Machine-learning estimates, not calculations

compound; functional; interfacial work of separation [J m-2]
Zn2V2O7(110) [C2/m]/Cu2HgSiSe4(010) [Pmn21] interface; ML-estimated r2SCAN+rVV10; 0.4